O30Ti7W6 in P1 was studied in ML-r²SCAN+U, where its second-order elastic constant C12 equals 54 GPa. OP3Sc8 in R-3m was studied in ML-r²SCAN, where its second-order elastic constant C12 equals 57 GPa. Within ML-r²SCAN, NbVMo2P2C2 in Cmcm is found to have a second-order elastic constant C12 of 150 GPa. Within ML-r²SCAN, AlN3Pd4 in Pmm2 is found to have a second-order elastic constant C12 of 124 GPa. Within ML-r²SCAN, Bi2O4Sr in Pnma is found to have a second-order elastic constant C12 of 29 GPa. Ga2In3Ir4Ni4Sr4 in Pm was studied in ML-r²SCAN, where its second-order elastic constant C12 equals 55 GPa. Within ML-r²SCAN, AlC2Nb4Zn in P-6m2 is found to have a second-order elastic constant C12 of 91 GPa. I4InK2Tl in P2/m was studied in ML-r²SCAN+rVV10, where its second-order elastic constant C12 equals 10 GPa. Zr4Co2In4Pb in P2/m was studied in ML-r²SCAN, where its second-order elastic constant C12 equals 61 GPa. Within ML-r²SCAN+rVV10, Nb2PtSe2S4 in C2/m is found to have a second-order elastic constant C12 of 15 GPa. Cu2InPd2PtTi2 in P-4m2 was studied in ML-r²SCAN, where its second-order elastic constant C12 equals 106 GPa. In5Zn6 in Cmmm was studied in ML-r²SCAN, where its second-order elastic constant C12 equals 46 GPa. Within ML-r²SCAN, ZrHfZn2 in P4/mmm is found to have a second-order elastic constant C12 of 97 GPa. Within ML-r²SCAN, Ga3Ir2PdTi3 in P-62m is found to have a second-order elastic constant C12 of 141 GPa. RhSbSe in P213 was studied in ML-r²SCAN, where its second-order elastic constant C12 equals 56 GPa. C3In2V5 in R-3m was studied in ML-r²SCAN, where its second-order elastic constant C12 equals 83 GPa. Within ML-r²SCAN, Ca2Sn3Te8 in C2/m is found to have a second-order elastic constant C12 of 25 GPa. Nb4Sb4Ta in I4/m was studied in ML-r²SCAN, where its second-order elastic constant C12 equals 81 GPa. Within ML-r²SCAN, HfY2Zn3 in P4/mmm is found to have a second-order elastic constant C12 of 64 GPa. Zr2Cu3Ga3 in Pmmm was studied in ML-r²SCAN, where its second-order elastic constant C12 equals 97 GPa. CsGdH2O8P2 in P21/c was studied in ML-r²SCAN, where its second-order elastic constant C12 equals 31 GPa. Fe2TePtCS in P21/c was studied in ML-r²SCAN, where its second-order elastic constant C12 equals 30 GPa. CrO6PtSn in P42nm was studied in ML-r²SCAN+U, where its second-order elastic constant C12 equals 221 GPa. AgLaSSe in Cmm2 was studied in ML-r²SCAN, where its second-order elastic constant C12 equals 43 GPa. Pd2Se3 in R-3c was studied in ML-r²SCAN+rVV10, where its second-order elastic constant C12 equals 86 GPa. Fe3Tc17 in Im-3 was studied in ML-r²SCAN, where its second-order elastic constant C12 equals 206 GPa. GeHgMn2Te4 in P2/m was studied in ML-r²SCAN+rVV10, where its second-order elastic constant C12 equals 28 GPa. Within ML-r²SCAN, Zr5In3Zn in P63/mcm is found to have a second-order elastic constant C12 of 71 GPa. Within ML-r²SCAN+rVV10, B12H32Se2Si4 in P-1 is found to have a second-order elastic constant C12 of 5 GPa. Within ML-r²SCAN+U, MnSnZrO6 in P42nm is found to have a second-order elastic constant C12 of 194 GPa. Within ML-r²SCAN, Ca2Ni5YZn2 in F222 is found to have a second-order elastic constant C12 of 62 GPa. Within ML-r²SCAN, Au5InSc in Pmmn is found to have a second-order elastic constant C12 of 101 GPa.